Task: estimate the ML-r2SCAN+rVV10 shifted to the HSE06 gap result for HgAu$_2$SnSeS$_3$ (Cm, monoclinic).
Answer: birefringence at 589 nm 0.37